Surrogate-model predictions

Formula  Theory  Remark  Interfacial work of separation [J/m²]
interface between Y(0001) and rock salt-type NbC(001)  ML-estimated r2SCAN+rVV10  this method has passed no lab check, and failed one on pairs that react  2.9
hexagonal HfB$_2$(11-20)/apatite Ca$_5$P$_3$O$_{12}$F(11-20)  ML-estimated r2SCAN+rVV10  this method failed a lab check: work of separation  1.4
fluorite-type NiSi$_2$(110)/orthorhombic V$_2$B$_3$(010)  ML-estimated r2SCAN+rVV10  -  3.9
rhombohedral Zr$_3$O(0001)/rhombohedral MgTiO$_3$(01-12)  ML-estimated r2SCAN+rVV10  this method failed a lab check: work of separation  2.6
cubic Sc$_3$InN(111)/C15 PrMg$_2$(111)  ML-estimated r2SCAN+rVV10  -  2.4
Fm-3m Al(110) on Ia-3 La2O3(110)  ML-estimated r2SCAN+rVV10  this method failed a lab check: work of separation  1.6
tetragonal AlInAs$_2$(001) [zincblende (100)]/orthorhombic CaNb$_2$O$_4$(100)  ML-estimated r2SCAN+rVV10  -  1.2
half-Heusler TmNiSb(110)/cubic InAs(110)  ML-estimated r2SCAN+rVV10  -  1.9
antiperovskite Ti$_3$InN(100)/L12 ThRh$_3$(111)  ML-estimated r2SCAN+rVV10  -  3.7
P63/mmc Ti(10-11) on P41212 TeO2(100)  ML-estimated r2SCAN+rVV10  this method failed a lab check: work of separation  6.5
P63/mmc CuS(0001) on P4/mbm Nb3B2(100)  ML-estimated r2SCAN+rVV10  -  4.2
B2 HoMg(100)/tetragonal ZrO$_2$(100)  ML-estimated r2SCAN+rVV10  this method failed a lab check: work of separation  2
tetragonal BiOCl(001)/orthorhombic BiInO$_3$(100)  ML-estimated r2SCAN+rVV10  -  0.3
hexagonal MgB$_2$(10-10)/trigonal Sc$_2$C(01-11)  ML-estimated r2SCAN+rVV10  -  6.1
interface between CuAu(101) and delafossite-type PtCoO$_2$(11−20)  ML-estimated r2SCAN+rVV10  this method has passed no lab check, and failed one on pairs that react  1.9
hexagonal NbN(10-10)/hexagonal MoC(10-11)  ML-estimated r2SCAN+rVV10  -  3.5